Estimated by a model fitted to DFT

Formula & Theory & Remark & Ideal work of separation [J/m²] \\
\hline
Ni3Si(100) on top of Zr5Te4(110) & ML-estimated r²SCAN+rVV10 & - & 2.5 \\
TaIr3(111) on top of NbIr3(100) & ML-estimated r²SCAN+rVV10 & - & 5.8 \\
Ta3S2(010) on top of V2B3(010) & ML-estimated r²SCAN+rVV10 & - & 1.9 \\
TiSi2(001) (Fddd) on top of RbHoSe2(0001) & ML-estimated r²SCAN+rVV10 & this method failed a lab check: work of separation & 0.3 \\
cubic GaN(111)A on top of hexagonal MoTe2(0001) & ML-estimated r²SCAN+rVV10 & - & 0.6 \\
Fm-3m Rh(111) on P63/mmc GaS(0001) & ML-estimated r²SCAN+rVV10 & this method failed a lab check: work of separation & 1.2 \\
TaO2(100) on top of AgGaS2(103) & ML-estimated r²SCAN+rVV10 & this method failed a lab check: work of separation & 1 \\
Ti(0001) bonded to Re-terminated rhenium diboride-structured ReB2(0001) & ML-estimated r²SCAN+rVV10 & this method has passed no lab check, and failed one on pairs that react & 5.6 \\
Mg(0001) bonded to rock salt-structured HfN(001) & ML-estimated r²SCAN+rVV10 & this method has passed no lab check, and failed one on pairs that react & 1.4 \\
ZrSe3(001) on top of Ca3PN(110) & ML-estimated r²SCAN+rVV10 & - & 1 \\
Nb2Se(100) on top of ScAl3(110) & ML-estimated r²SCAN+rVV10 & - & 1.8 \\
K(110) bonded to antifluorite-structured Na2O(110) & ML-estimated r²SCAN+rVV10 & this method failed a lab check: a work of adhesion's change between two substrates & 0.5 \\
FeNi3(100) on top of BaCeO3(001) & ML-estimated r²SCAN+rVV10 & this method failed a lab check: work of separation & 2 \\
Pnnm CuSe2(001) on P-3m1 Ta2C(10-10) & ML-estimated r²SCAN+rVV10 & - & 4.4 \\
Cr(111) on top of Nb3Pt(111) & ML-estimated r²SCAN+rVV10 & - & 4.4 \\
Pm-3m NbIr3(100) on R-3m MoB2(10-14) & ML-estimated r²SCAN+rVV10 & - & 4.6 \\